Surrogate-model predictions

We ran ML-predicted r²SCAN+rVV10 on a rhombohedral Ti2O3(01-12)/cubic InTe(111) stack and found that its work of separation is 0.9 J/m². We ran ML-predicted r²SCAN+rVV10 on a cubic Ir(111)/cubic Rb2O(100) stack (remark: this method failed a lab check: work of separation) and found that its work of separation is 0.8 J/m². When an orthorhombic ScSi(111)/hexagonal Ti2AlC(0001) stack is calculated with ML-predicted r²SCAN+rVV10, the work of separation is 3.4 J/m². When a tetragonal W5Si3(110)/tetragonal Nb5Si3(110) stack is calculated with ML-predicted r²SCAN+rVV10, the work of separation is 5.8 J/m². We ran ML-predicted r²SCAN+rVV10 on Immm LiC(101) on Fm-3m PbS(100) and found that its work of separation is 0.4 J/m². We ran ML-predicted r²SCAN+rVV10 on O-terminated PtCoO2(0001) (delafossite structure) with a Zr(0001) overlayer (remark: this method has passed no lab check, and failed one on pairs that react) and found that its work of separation is 5.9 J/m². When I4/mmm NbPd3(112) on R-3m RbTbS2(10-14) is calculated with ML-predicted r²SCAN+rVV10 (remark: this method failed a lab check: work of separation), the work of separation is 1.4 J/m². When a cubic Mo3Ge(100)/tetragonal ZnGa2Se4(100) stack is calculated with ML-predicted r²SCAN+rVV10 (remark: this method failed a lab check: work of separation), the work of separation is 2.1 J/m². When a cubic Nb3Pt(111)/cubic V(111) stack is calculated with ML-predicted r²SCAN+rVV10, the work of separation is 5.5 J/m². When a trigonal IrGe4(10-11)/cubic CsBr(100) stack is calculated with ML-predicted r²SCAN+rVV10 (remark: this method failed a lab check: work of separation), the work of separation is 0.3 J/m². We ran ML-predicted r²SCAN+rVV10 on a trigonal Cs2PtC2(11-20)/hexagonal ZnO(10-10) stack and found that its work of separation is 1 J/m². We ran ML-predicted r²SCAN+rVV10 on a trigonal Ag2F(10-10)/cubic HoHg(100) stack and found that its work of separation is 4 J/m². We ran ML-predicted r²SCAN+rVV10 on a tetragonal TaNi2(110)/hexagonal TaB2(10-11) stack and found that its work of separation is 4.2 J/m². When an orthorhombic PdGe(101)/cubic Cs(100) stack is calculated with ML-predicted r²SCAN+rVV10, the work of separation is 1.2 J/m². We ran ML-predicted r²SCAN+rVV10 on Cmcm ZrSi2(021) on Pnma TiB(001) and found that its work of separation is 3.4 J/m². We ran ML-predicted r²SCAN+rVV10 on Fd-3m LaPt2(111) on Pm-3m SrTiO3(100) (remark: this method failed a lab check: work of separation) and found that its work of separation is 1.9 J/m². We ran ML-predicted r²SCAN+rVV10 on a hexagonal MnAs(10-11)/cubic MgS(100) stack (remark: this method failed a lab check: work of separation) and found that its work of separation is 0.5 J/m². When a rhombohedral RhF3(0001)/rhombohedral TeO3(0001) stack is calculated with ML-predicted r²SCAN+rVV10, the work of separation is 3.1 J/m². We ran ML-predicted r²SCAN+rVV10 on an orthorhombic Pd2B(110)/tetragonal Cu2ZnGeSe4(101) stack (remark: this method failed a lab check: work of separation) and found that its work of separation is 1.4 J/m². We ran ML-predicted r²SCAN+rVV10 on P-6m2 TaN(11-20) on P-3m1 BaMg2Bi2(0001) (remark: this method failed a lab check: work of separation) and found that its work of separation is 2.2 J/m². When an orthorhombic BaPdS2(110)/trigonal MgCl2(0001) stack is calculated with ML-predicted r²SCAN+rVV10, the work of separation is 0.2 J/m². When Pm-3m HoHg(100) on P21/m HfS3(001) is calculated with ML-predicted r²SCAN+rVV10 (remark: this method failed a lab check: work of separation), the work of separation is 2.7 J/m². We ran ML-predicted r²SCAN+rVV10 on Fd-3m Si(111) on F-43m InSb(100) and found that its work of separation is 1.8 J/m². When Co(0001) on Na2O(110) (antifluorite structure) is calculated with ML-predicted r²SCAN+rVV10 (remark: this method failed a lab check: a work of adhesion's change between two substrates), the work of separation is 1.2 J/m².